{"formula": "AuNiZn4Gd2", "sg": "R3m, No. 160", "xc": "ML-DFT-r2SCAN", "imaginary relative permittivity (2nk) at 633 nm": 18.1}
{"formula": "Zn3Sc3GeAs2", "sg": "P-62m, No. 189", "xc": "ML-DFT-r2SCAN", "imaginary relative permittivity (2nk) at 633 nm": 18.2}
{"formula": "CuAg4Sn", "sg": "I4/mcm", "xc": "ML-DFT-r2SCAN", "imaginary relative permittivity (2nk) at 633 nm": 13.1}
{"formula": "SnMoYb", "sg": "P63mc, No. 186", "xc": "ML-DFT-r2SCAN", "imaginary relative permittivity (2nk) at 633 nm": 21.7}